Approximate values: calculated results with some random noise added.

Estimated E_b (neutral pair from neutral constituents, > 0 is attractive) for the aluminum-titanium pair (AlHf–TiHf) in ferroelectric orthorhombic hafnium dioxide (approximate HSE06): about 0.29 eV.
With approximate r2SCAN, the highest transition state energy for dopant hopping for vacancy-assisted diffusion of substitutional zinc on aluminum sites in fcc aluminium (Fm3̄m) is about 0.1 eV.
Method: approximate r2SCAN; property: upper bound for the barrier height of long-range 3-D migration; structure: Pᵢ diffusion in α-quartz germanium oxide (P3₁21, charge state +5); value: 2.4 eV.
We consider a Σ11(113) grain boundary in Ir with H in hole 1 and H in hole 2 and F for its roomy atom and B for its tight atom, in a 2-fold cell, for which the approximate LDA (Quantum ESPRESSO, on a learned potential's structure) GB segregation energy E_seg per defect is about -0.26 eV.
Result for Y on Hf's site next to interstitial H in HfZrO4 (Pc, an ordered alloy), approximate HSE06 level, trap depth E_c − E_t (2-/0): 1.70 eV.
According to approximate HSE06 + SOC, the conduction band discontinuity ΔE_c (positive if higher in Zn₀.₂₅Mg₀.₇₅S₀.₇₅Te₀.₂₅) for the junction between Zn₀.₂₅Cd₀.₇₅S₀.₈₁₂₅Se₀.₁₈₇₅ and Zn₀.₂₅Mg₀.₇₅S₀.₇₅Te₀.₂₅, coherently strained to (001)-oriented InP equals 0.76 eV.
The approximate r2SCAN rigid work of separation for the SiO₂/Zr₃Bi interface (remark: a learned potential made the glass) is about 0.6 J/m².
In this work, the shift of the VBO and CBO (In₀.₅Al₀.₅P − In₀.₅Ga₀.₅P) for Sc in place of Al, Ga or In at the interface of In0.5Al0.5P on In0.5Ga0.5P(001) (0.78×10¹⁴ per cm²) at the approximate r2SCAN level is about -0.01 eV.
Approximate HSE06 puts the migration barrier for 3D diffusion for vacancy-assisted diffusion of substitutional sulfur on oxygen sites in garnet Y₃Al₅O₁₂ (Ia3̄d, charge state +2) at about 1.9 eV.
Entry for the AlN/GaN(0001) heterostructure with an interfacial N atom replaced by Bi (2.85·10¹⁴ at./cm²): approximate r2SCAN E(N site, 6th atomic layer of GaN) − E(main interface site) = 0.0 eV.
The strongest segregation energy for palladium in hexagonal close-packed cobalt at 800 K, according to approximate r2SCAN, is about -0.29 eV.
At the approximate r2SCAN level, the E_m in the (0 1 0) plane (upper bound) for Cᵢ diffusion in C54 titanium disilicide (Fddd) is about 1.16 eV.
The approximate HSE06 data give the segregation energy from bulk Si for Si₀.₅Ge₀.₅ on (001) Si with Pb substitution for either Ge or Si at the interface (1.69·10¹⁴ at./cm²) (remark: the alloy is an ordered stand-in) as -0.1 eV.
The E_b (neutral pair from neutral constituents, > 0 is attractive) obtained with approximate HSE06 for the beryllium-hydrogen pair (Be_Al–Hᵢ) in wurtzite aluminium nitride is about 5.32 eV.
In this work, the valence band discontinuity ΔE_v (positive if higher in BiI₃) for BiTeBr on BiI3 (remark: this method failed a lab check: barrier for holes) at the approximate r²SCAN+rVV10 with HSE06 band edges level is about -0.15 eV.
For reference, the approximate HSE06 migration barrier height along [0 1 0] for N migration by the interstitial mechanism in InGaZnO4 (P2/m, ordered crystalline, charge -1) is 1.5 eV.
For reference, the approximate r²SCAN+rVV10 with HSE06 band edges valence band discontinuity ΔE_v (positive if higher in SrZnF₄) for I41/a SrZnF4(112) on I4/mmm Ba2ZrS4(110) is -3.93 eV.
Based on approximate r2SCAN, the dopant energy at the interface relative to that in bulk Si₀.₇₅Ge₀.₂₅ for Si₀.₇₅Ge₀.₂₅ on (110) Si with Bi substitution for either Ge or Si at the interface (1.19·10¹⁴ at./cm²) (remark: the alloy is an ordered stand-in) is estimated at about -0.1 eV.
